Estimated by a model fitted to DFT

{"formula": "NbC (100) [Fm3̄m] on a TaB (010) [Cmcm] substrate", "xc": "surrogate r²SCAN+rVV10", "interface separation energy [J/m2]": 6.18}
{"formula": "Nb₃Se₄ (101̄0) [P6₃/m] on a PtSn (101̄0) [P6₃/mmc] substrate", "xc": "surrogate r²SCAN+rVV10", "interface separation energy [J/m2]": 1.34}
{"formula": "CoPt (101) [P4/mmm] on a CuInSe₂ (101) [I4̄2d] substrate", "xc": "surrogate r²SCAN+rVV10", "remark": "this method failed a lab check: work of separation", "interface separation energy [J/m2]": 1.7}
{"formula": "Sb (0001) [R3̄m] on a MnGa (001) [P4/mmm] substrate", "xc": "surrogate r²SCAN+rVV10", "interface separation energy [J/m2]": 1.72}
{"formula": "Zr₂Ni (211) [I4/mcm] on a CoSn (101̄0) [P6/mmm] substrate", "xc": "surrogate r²SCAN+rVV10", "interface separation energy [J/m2]": 3.74}
{"formula": "ScGe (111) [Cmcm] on a CuInS₂ (103) [I4̄2d] substrate", "xc": "surrogate r²SCAN+rVV10", "remark": "this method failed a lab check: work of separation", "interface separation energy [J/m2]": 1.66}
{"formula": "BaSnO₃ (100) [Pm3̄m] on a CuI (110) [F4̄3m] substrate", "xc": "surrogate r²SCAN+rVV10", "interface separation energy [J/m2]": 0.67}
{"formula": "Fd-3m YPt2(110) on Pm-3m MgPd(110)", "xc": "surrogate r²SCAN+rVV10", "interface separation energy [J/m2]": 2.5}
{"formula": "Rh(001) on NaTaO3(010) (orthorhombic perovskite structure)", "xc": "surrogate r²SCAN+rVV10", "remark": "this method failed a lab check: a work of adhesion's change between two substrates", "work of interfacial separation per unit area [J/m2]": 0.89}
{"formula": "ZrB₂ (101̄1) [P6/mmm] on a CdSe (110) [F4̄3m] substrate", "xc": "surrogate r²SCAN+rVV10", "remark": "this method failed a lab check: work of separation", "interface separation energy [J/m2]": 1.45}
{"formula": "PdCu₃ (100) [Pm3̄m] on a HfO₂ (001) [P4₂/nmc] substrate", "xc": "surrogate r²SCAN+rVV10", "remark": "this method failed a lab check: work of separation", "interface separation energy [J/m2]": 1.25}
{"formula": "I4/mmm In(110) on Pm-3m LiTl(111)", "xc": "surrogate r²SCAN+rVV10", "interface separation energy [J/m2]": 1.17}
{"formula": "Mo (111) [Im3̄m] on a ZrNi₃ (0001) [P6₃/mmc] substrate", "xc": "surrogate r²SCAN+rVV10", "interface separation energy [J/m2]": 3.88}
{"formula": "NbSi₂ (101̄1) [P6₂22] on a Rh (111) [Fm3̄m] substrate", "xc": "surrogate r²SCAN+rVV10", "interface separation energy [J/m2]": 4.74}
{"formula": "NbRu (101) [P4/mmm] on a ZnF₂ (110) [P4₂/mnm] substrate", "xc": "surrogate r²SCAN+rVV10", "remark": "this method failed a lab check: work of separation", "interface separation energy [J/m2]": 1.49}
{"formula": "Mg(0001) on In2O3(01−12) (corundum structure)", "xc": "surrogate r²SCAN+rVV10", "remark": "this method failed a lab check: a work of adhesion's change between two substrates", "work of interfacial separation per unit area [J/m2]": 2.47}
{"formula": "Pm-3m Ti3AlC(100) on Pm-3m ScAl3(111)", "xc": "surrogate r²SCAN+rVV10", "interface separation energy [J/m2]": 2.81}
{"formula": "MgGeP₂ (100) [I4̄2d] on a ZnS (110) [F4̄3m] substrate", "xc": "surrogate r²SCAN+rVV10", "interface separation energy [J/m2]": 0.66}
{"formula": "AgMg(110) on CaO(110) (rock salt structure)", "xc": "surrogate r²SCAN+rVV10", "remark": "this method failed a lab check: a work of adhesion's change between two substrates", "work of interfacial separation per unit area [J/m2]": 1.46}
{"formula": "Cu (100) [Fm3̄m] on a MoO₂ (010) [P2₁/c] substrate", "xc": "surrogate r²SCAN+rVV10", "interface separation energy [J/m2]": 1.37}
{"formula": "AlB₂ (101̄2) [P6/mmm] on a TaN (101̄0) [P6̄m2] substrate", "xc": "surrogate r²SCAN+rVV10", "interface separation energy [J/m2]": 2.53}
{"formula": "C2/m Hf2Te(100) on P63/mmc C(0001)", "xc": "surrogate r²SCAN+rVV10", "interface separation energy [J/m2]": 0.57}
{"formula": "Sr₂Nb₂O₇ (010) [Cmc2₁] on an Ag₂O (110) [Pn3̄m] substrate", "xc": "surrogate r²SCAN+rVV10", "interface separation energy [J/m2]": 1.02}
{"formula": "Zr₅Ge₃ (0001) [P6₃/mcm] on a ZrTe₅ (010) [Cmcm] substrate", "xc": "surrogate r²SCAN+rVV10", "interface separation energy [J/m2]": 2.05}